Estimates, from a fitted model

# ML-estimated bulk modulus [GPa]; ML-estimated volume per atom [Å³ per atom]; ML-estimated highest phonon frequency [cm⁻¹]; ML-estimated thermal conductivity [W/(m K)]
Nb<sub>2</sub>InS<sub>4</sub> is 64, 21, 430, 3.17
La<sub>4</sub>O<sub>4</sub>Te<sub>3</sub> is 69, 23, 430, 3.00
GeO (Fm-3m) is 49, 14.3, 390, 6.4
Ho<sub>2</sub>Se<sub>3</sub> is 60, 27, 210, 1.98
CuF is 62, 13.4, 280, 2.26
Ba<sub>0.89</sub>La<sub>0.11</sub>FeO<sub>2.833</sub> is 130, 13.1, 630, 2.87
TbRu₂SiC is 180, 14.9, 750, 15.8
Mg(CO)<sub>2</sub> is 80, 10.8, 1900, 6.4
Ti<sub>6</sub>MnPb<sub>8</sub>O<sub>21</sub> is 79, 13.3, 790, 1.69
CaAu<sub>2</sub>Li<sub>4</sub>N<sub>4</sub> is 64, 12.5, 850, 3.35
K<sub>4</sub>Cr<sub>2</sub>CoAuO<sub>11</sub> is 35, 16.0, 920, 1.52
Bi<sub>2</sub>Mn(SeO<sub>3</sub>)<sub>4</sub> is 41, 15.1, 830, 1.17
Cr<sub>1.9</sub>Mn<sub>0.1</sub>SiO<sub>4</sub> is 110, 11.0, 960, 3.28
Ba<sub>2</sub>PrReO<sub>6</sub> is 140, 15.3, 730, 2.23
RbLi₂InF₆ is 39, 13.8, 590, 1.64
Al5O3 is 130, 11.8, 560, 10.0
LiGaH<sub>4</sub> is 10, 12.0, 1900, 3.40
Au<sub>0.4</sub>Tl<sub>0.6</sub>Cl<sub>3</sub> is 12, 28, 390, 0.69
RbV(GeO3)2 is 78, 14.0, 920, 2.99
ordered Ge<sub>0.5</sub>Sn<sub>0.5</sub>Mo is 170, 16.8, 290, 12.5
Sr<sub>2</sub>SbReO<sub>6</sub> is 110, 14.3, 770, 1.97
CsLaF<sub>4</sub> is 44, 18.9, 360, 1.97
tetragonal CeGeO<sub>4</sub> (No. 141) is 170, 13.0, 780, 8.1
cubic Ba<sub>0.024</sub>Ca<sub>0.096</sub>Mn<sub>2.43</sub>Al<sub>1.98</sub>Fe<sub>0.47</sub>Si<sub>3</sub>O<sub>12</sub> (No. 230) is 180, 9.9, 1000, 4.50